# Surrogate-model predictions

compound; functional; ideal work of separation (unrelaxed) [J/m2]
Sb(01-12) contact to 1L-MoS2; ML-r2SCAN+rVV10; 0.36
Rh(111) contact to 1L-HfS2; ML-r2SCAN+rVV10; 1.64
monolayer GeSe on Td-WTe2; ML-r2SCAN+rVV10; 0.33
Pt(111) contact to 1L-GeSe; ML-r2SCAN+rVV10; 2.17
Cu(111) contact to 1L-PdS2; ML-r2SCAN+rVV10; 1.29
Cu3Au(111) contact to 1L-BiOBr; ML-r2SCAN+rVV10; 0.41
Hf(0001) contact to 1L-WSSe (Se side down); ML-r2SCAN+rVV10; 1.66
Mo(110) contact to 1L-MoTe2; ML-r2SCAN+rVV10; 1.59
monolayer SnS2 on Sb(01-12); ML-r2SCAN+rVV10; 0.34
ZrSiS contact to 1L-HfSe2; ML-r2SCAN+rVV10; 0.27
NiSi2(111) contact to 1L-h-BN; ML-r2SCAN+rVV10; 0.28
Ir(100) contact to 1L-MoSSe (S side down); ML-r2SCAN+rVV10; 1.89
ZrSiS contact to 1L-GeSe; ML-r2SCAN+rVV10; 0.36
TiS2 contact to 1L-GeSe; ML-r2SCAN+rVV10; 0.38
Td-MoTe2 contact to 1L-GaTe; ML-r2SCAN+rVV10; 0.22
monolayer HfS2 on PtTe; ML-r2SCAN+rVV10; 0.28